* SnICl (Pnma): ML-HSE06 electronic part of the relative permittivity (εel) 5.87
* Ce3HfO8 (Pm-3m): ML-HSE06 electronic part of the relative permittivity (εel) 5.85
* Eu3BiV4O16 (P-1): ML-r2SCAN electronic contribution to the dielectric constant from r2SCAN 4.95
* CaHgO2 (R-3m): ML-HSE06, on the structure from r2SCANh ion-clamped dielectric constant from the HSE06 hybrid functional 3.63
* Mg30MnFeO32 (Pmmm): ML-HSE06 electronic part of the relative permittivity (εel) 3.10
* Ni4Nb2O9 (P21): ML-r2SCAN electronic contribution to the dielectric constant from r2SCAN 5.62
* lanthanum lutetium oxide (P6_3cm): ML-HSE06, on the structure from r2SCAN ion-clamped dielectric constant from the HSE06 hybrid functional 3.75
* Cd2GeON2 (Cc): ML-r2SCAN electronic contribution to the dielectric constant from r2SCAN 6.18
* MgCdS2 (Cm): ML-HSE06 electronic part of the relative permittivity (εel) 4.40
* C7H5Br2O2Re (P2_1): ML-r2SCAN+U and HSE06 electronic part of the relative permittivity (εel) 3.26
* Cs2SrBr4 (I4/mmm): ML-HSE06 electronic part of the relative permittivity (εel) 2.60
* Sr5B4MoO14 (P4/mnc): ML-r2SCAN electronic contribution to the dielectric constant from r2SCAN 3.24